Estimates, from a fitted model

For each compound: ML-estimated fundamental band gap [eV]; ML-estimated static dielectric constant ε_s; ML-estimated hardness H [GPa]
Cs2Sn0.23In0.77I5.89 is 1.4, 7.6, 0.67
BaAg2SnS0.8Se3.2 is 1.5, 12.9, 1.41
NiSe0.03S0.97O4 is 4.3, 6.3, 5.5
CsCd4P3 is 1.2, 18.0, 2.20
GeS1.44Se0.56 is 2.7, 7.3, 1.68
Cs2Cu2Sb2Pd3Se14 is 1.1, 14.8, 1.54
Ti0.99P0.01O2 is 3.2, 56, 8.4
TbSeBr [P3m1] is 2.8, 10.9, 1.64
Cd2ZnTe3 is 1.7, 10.1, 0.83
Al2Cu2TeN2O4 is 2.3, 8.9, 5.3
Cu3NbS1.4Se2.6 is 2.2, 6.8, 3.37
CaCe2CdO5 is 3.1, 23.3, 6.9
BaGd2O4 is 4.9, 20.8, 6.2
Cr2Nb2O11 is 2.0, 14.1, 4.60
Ba1.7Sr0.3MoO4 is 0.74, 22.9, 6.5
Mg5AlInSe8 is 2.9, 8.8, 2.07
HoTlS1.92O0.08 is 2.0, 25.4, 1.84
SrCdS2 is 2.8, 14.2, 1.90
Mg3Cd2Se5 is 3.0, 7.9, 1.29
Al2Ag2TeS3 [C2] is 2.9, 8.2, 2.25
Rb2CdGe3Te8 is 1.1, 11.2, 1.36
Bi4Sn7Te13 is 0.24, 172, 0.54
technetium tetraiodide is 0.9, 7.0, 0.90
AlBiW2S9 is 1.6, 16.1, 2.27
Cs0.8K3.2P2PdS8 is 2.1, 7.3, 1.12
Na5Cr10PSe20 is 1.0, 11.7, 2.53
BiOBr0.2I0.8 [P4/nmm] is 1.7, 38.9, 1.38
Rb4GeS4 [P-43n] is 3.1, 7.1, 0.96
Ru1.1Sb0.9O4 is 1.0, 14.9, 14.6
Mo0.69W0.31S0.58Se1.42 is 1.7, 13.2, 4.31
KNdO2 is 5.1, 13.8, 3.78
CrSi1.96Sn0.04 is 0.40, 52, 11.0